Estimates, from a fitted model

For each compound: ML-estimated room-temperature thermal conductivity [W/(m K)]; ML-estimated melting point [K]; ML-estimated compression modulus [gigapascals]; ML-estimated average volume per atom [Å³]; ML-estimated indentation hardness [HV]
Ca1.008Mg0.984Fe0.005Mn0.0006Zn0.0024C2O6 5.6 1300 100 10.59 380
CsFe3I3F4 1.21 980 24 24.6 179
Ba4GdIn3O10 1.57 1900 100 16.90 546
LiErS2 3.01 1800 53 20.3 269
Cd0.72Sr0.28F2 1.74 1400 80 13.94 174
Ca0.96Sr0.04F2 (Fm-3m, no. 225) 7.1 1600 80 13.77 180
ZnSb3 2.68 730 44 28.7 294
PrSeCl (P4/nmm, no. 129) 1.53 1600 66 24.7 213
SmMg6Sb5 2.19 1400 43 27.7 212
Na3InSn2 0.90 690 24 28.7 136
Lu2GaSbO6 2.03 1600 120 13.17 874
K2YScF8 2.67 1200 54 14.81 202
Ba3P2 (C2/m, no. 12) 0.96 1500 34 34.8 204
BeLa1.99Cr0.01O4 3.00 2100 130 13.31 755
SnTe2 1.66 840 29 31.5 94
Zr0.72Ti0.28CoSb 11.9 1800 130 18.13 800
Ge2In3Te6 0.67 790 31 31.1 132
Cd1.9Zn0.1SnGeAs4 (I-4, no. 82) 3.88 950 63 26.1 397
Ca4.5Nd0.5P3O12F 1.88 1900 100 12.62 528
ZnSiP1.4As0.6 11.9 1500 90 19.66 1074
CsAg5S3 0.228 1000 39 23.0 62
Hf0.9Nb0.1Ge0.92Te (P4/nmm) 11.7 1800 77 21.5 375
CuMg(MoO4)2 2.31 1400 80 13.47 618
KGd(CrO4)2 3.00 1200 50 15.31 354
RbNa3In2I10 0.345 580 11 41.4 65
Gd3TaO7 1.22 2400 140 13.66 838
CuCo0.31Sn1.69S4 1.15 1100 65 20.3 294
Cs3Bi2Br6F3 0.243 800 16 32.8 63
La1.7Er0.3C2.949 2.80 2000 100 16.74 729
Y0.99La0.01As0.994P0.006O4 9.8 1900 140 13.01 632
BaNa2SiSe4 1.01 1200 30 27.4 174
LiGd(WO4)2 3.03 1500 110 12.32 483